Estimates, from a fitted model

Columns: ML-estimated energy gap [eV]; ML-estimated coefficient of linear thermal expansion [10⁻⁶ K⁻¹]
Ag1.4Ba6Sn5.6S16 | 1.9, 14
LaCuIr0.08Te0.92O (P4/nmm, No. 129) | 2.1, 13
DyH3 | 2.6, 13
Cu2MgGeTe4 | 1.0, 9
Ba1.812H2.618Br0.8I0.2 | 3.1, 21
Ba3Lu2P4O16 | 6.9, 12
WCe3O7 | 2.0, 10
C10H28Cl4Ru4Si | 3.8, 27
Sr0.2Ca1.8MgSi2O7 | 7.0, 9
TlH2C3Y | 1.9, 16
BeS0.15Te0.85 | 2.8, 7.9
Sr3.4Ba0.6SSe3 | 3.5, 14
LuNaSiSe4 | 2.7, 15
CsBa2GaTe4 | 1.9, 23
Rb0.1Cs0.9PbI3 | 1.8, 34
CaNiC4Se0.6O3.4 | 3.1, 9
CuGa0.52Cr0.48O2 | 2.9, 6.9
C2.9La2N6Si0.1 | 4.0, 12
Sr0.2Na2.8As | 1.1, 30
MnCl2O4 (R-3m, No. 166) | 2.3, 27
K2Ge(AsS3)2 | 2.1, 28
RbH2I2.75Cl0.25O9 | 4.1, 34
Ba2CoO6Ta (I4/mmm, No. 139) | 2.0, 9
GaHgPS | 1.6, 7.0
Sn2CdNa2Se6 | 2.1, 15
Al0.9Ga0.1SeBr7 | 2.5, 33
LaS0.01Se1.99 (P2_1/c, No. 14) | 1.1, 16
Al0.49Cr0.51CuO2 | 3.3, 6.8
Ce0.7Eu0.3O1.925 | 2.9, 11
Ca2.95Sr0.05B2Si3O12 | 7.5, 7.8
Sn0.3Pb0.7S | 0.77, 20
K0.3Cs0.7Cu2BiS3 | 1.3, 19